Output of a DFT surrogate for real and hypothetical materials (not first-principles results)

formula, symmetry, case, method, remark, acceptor ionization energy (0/-1) [eV]
aluminium monosulfide, "R3m, rhombohedral", V_Al defect, ML-r2SCAN+rVV10 with HSE06 band edges, further charges may be stable, 0.5
AlGa₂N₃, "Imm2, orthorhombic", Ni_Ga defect, ML-r2SCAN with HSE06 band edges, further charges may be stable, 2.3
LaMgBr2F3, Cc, O on F's site, ML-DFT-HSE06, further charges may be stable, 1.1
B2S3, P-6c2, N on S's site, ML-DFT-HSE06, further charges may be stable, 0.9
yttrium(III) nitride, "Fm3̄m, cubic", C_N defect, ML-DFT-HSE06, further charges may be stable, 0.7
La₃SbS₆, "Cmc2₁, orthorhombic", Sn_Sb defect, ML-r2SCAN+rVV10 with HSE06 band edges, further charges may be stable, 0.9
SrCaC₂O₆, "Pmc2₁, orthorhombic", N_O defect, ML-DFT-HSE06, further charges may be stable, 2.8
In2S3, Ia-3, Ca on In's site, ML-DFT-HSE06, further charges may be stable, 0.3
RhAg₃O₃, "R3̄c, rhombohedral", Mn_Rh defect, ML-r2SCAN with HSE06 band edges, further charges may be stable, 1.4
CuCdGaS3, Cm, Li on Cd's site, ML-r2SCAN with HSE06 band edges, further charges may be stable, 0.1
Ga₂SrGe₂O₈, "P2₁/c, monoclinic", Si_Ga defect, ML-DFT-HSE06, further charges may be stable, 4.9
Ta₂Ag₃Cs₃S₈, "C2, monoclinic", V_S defect, ML-DFT-HSE06, further charges may be stable, 3.1
Ga7InSb8, F-43m, Mg on Ga's site, ML-DFT-HSE06, further charges may be stable, 0.0
ZrMgN₂, "I4₁/amd, tetragonal", vanadium on the Mg site, ML-DD-RSH-CAM, further charges may be stable, 1.9
zinc metavanadate, "C2/m, monoclinic", Co_Zn defect, ML-DFT-HSE06, further charges may be stable, 3.5
Y12Si5S28, P1, interstitial S, ML-r2SCAN+rVV10 with HSE06 band edges, further charges may be stable, 1.9